Estimates, from a fitted model

For each compound: ML-estimated nanoindentation hardness [gigapascals]; ML-estimated melting point T_m [kelvins]; ML-estimated heat of formation [eV/at.]
AlH9C3 (P42/n): 1.6 310 -0.13
Li1.68Ag0.32O: 3.9 1300 -1.73
NdRuB4: 20 2400 -0.61
Sb1.875P0.04Pb0.106Te2.979 (R-3m): 0.62 820 -0.13
FePW: 13 1900 -0.42
Zr3SiC2: 5.5 2700 -1.01
AlBSe: 6.9 1500 -0.55
Sn2Y2Cl7: 1.0 700 -1.94